LaScAgCu (space group F-43m) was studied in ML-DFT-r2SCAN, where its density of states at the Fermi level equals 0.8 per eV per atom.

Ni₆Al₃Si (nickel aluminum silicide) (space group P2₁/m, no. 11) was studied in ML-DFT-r2SCAN, where its density of states at the Fermi level equals 0.49 per eV per atom.

Within ML-r²SCAN+rVV10, AuInS (gold indium sulfide) (space group P3m1, no. 156) is found to have a density of states at the Fermi level of 0.21 per eV per atom.

Ca4AgAu3 (space group I4/mmm) was studied in ML-DFT-r2SCAN, where its density of states at the Fermi level equals 0.7 per eV per atom.

intermetallic Ti₇NbZnPt₅ (space group Cm, no. 8) was studied in ML-DFT-r2SCAN, where its density of states at the Fermi level equals 0.61 per eV per atom.

Within ML-r²SCAN+rVV10, Ca5Mn6Sb20Pd9Se6O4 (space group P-4m2) is found to have a density of states at the Fermi level of 0.25 per eV per atom.

intermetallic Y₄AuAg₃ (space group Pmm2, no. 25) was studied in ML-DFT-r2SCAN, where its density of states at the Fermi level equals 0.7 per eV per atom.

intermetallic YSc₅Pd₆ (space group P-6m2, no. 187) was studied in ML-DFT-r2SCAN, where its density of states at the Fermi level equals 0.65 per eV per atom.